Surrogate-model predictions for materials that may not exist (not first-principles results).

[ML-r2SCAN] tetragonal Pd₄Ni₃NbLa₂ in I4/mmm, tetragonal: bare plasma frequency ωpl = 3.06 eV
[ML-r²SCAN+rVV10 with HSE06 band edges] RbLuO₂ (0001) [R3̄m]/Pd₃P₂S₈ (0001) [P3̄m1] heterojunction: hole barrier from the film into the substrate = 1.30 eV
[ML-r²SCAN+rVV10] film of NbRuSb (100) [F4̄3m] on BaNiF₆ (112̄0) [R3̄m] (remark: this method failed a lab check): work of separation (WoS) = 2.61 J/m2
[ML-r2SCAN] K2MgH4 in I4/mmm: low-frequency dielectric constant = 7.3